Estimated by a model fitted to DFT

When aluminum(100) (Fm-3m) grown on zirconia(110) (Fm-3m) is calculated with ML-estimated r2SCAN+rVV10 (remark: this method failed a lab check: work of separation), the W_sep is 1.35 J m⁻².

When I41/amd Mg2NF(001) on Pca21 PtGeSe(010) is calculated with ML-estimated r2SCAN+rVV10, the W_sep is 0.67 J m⁻².

We ran ML-estimated r2SCAN+rVV10 on SmRh(111) (Pm-3m) grown on Pt2B(0001) (P6_3/mmc) and found that its W_sep is 3.58 J m⁻².

We ran ML-estimated r2SCAN+rVV10 on Os(0001) on Nb2O5(100) (B-type pentoxide structure) (remark: this method failed a lab check: a work of adhesion's change between two substrates) and found that its W_sep is 1.54 J m⁻².

When the hafnium(0001)–dinickel boride (112) (CuAl2 structure) interface is calculated with ML-estimated r2SCAN+rVV10 (remark: this method has passed no lab check, and failed one on pairs that react), the W_sep is 5.01 J m⁻².

We ran ML-estimated r2SCAN+rVV10 on Nb3S4(10-10) (P6_3/m) grown on magnesium metavanadate (001) (C2/m) (remark: this method failed a lab check: work of separation) and found that its W_sep is 1.72 J m⁻².

When YZn(110) (Pm-3m) grown on manganese selenide (100) (Fm-3m) is calculated with ML-estimated r2SCAN+rVV10 (remark: this method failed a lab check: work of separation), the W_sep is 1.62 J m⁻².

We ran ML-estimated r2SCAN+rVV10 on Co2Al9(001) (P2_1/c) grown on NbGa3(001) (I4/mmm) and found that its W_sep is 3.62 J m⁻².

We ran ML-estimated r2SCAN+rVV10 on the cerium(001)–boron nitride (110) (zinc blende structure) interface (remark: this method failed its lab check) and found that its W_sep is 1.86 J m⁻².

When copper gallium oxide (01-12) (R-3m) grown on lead zirconate (001) (Pbam) is calculated with ML-estimated r2SCAN+rVV10, the W_sep is 1.65 J m⁻².

When the rhenium(0001)–zirconia(001) (tetragonal zirconia structure) interface is calculated with ML-estimated r2SCAN+rVV10 (remark: this method failed a lab check: a work of adhesion's change between two substrates), the W_sep is 1.51 J m⁻².

When P6/mmm YSi2(10-10) on Fm-3m RbI(110) is calculated with ML-estimated r2SCAN+rVV10 (remark: this method failed a lab check: work of separation), the W_sep is 0.28 J m⁻².

When Ti3AlN(111) (Pm-3m) grown on palladium(111) (Fm-3m) is calculated with ML-estimated r2SCAN+rVV10, the W_sep is 5.31 J m⁻².

We ran ML-estimated r2SCAN+rVV10 on sodium(111) (Im-3m) grown on cobalt disilicide (111) (Fm-3m) and found that its W_sep is 1.65 J m⁻².

When Pm-3m TbMg(110) on P42/mnm MgF2(100) is calculated with ML-estimated r2SCAN+rVV10 (remark: this method failed a lab check: work of separation), the W_sep is 0.98 J m⁻².

When lanthanum oxychloride (001) (P4/nmm) grown on SrIn2P2(0001) (P6_3/mmc) is calculated with ML-estimated r2SCAN+rVV10, the W_sep is 0.54 J m⁻².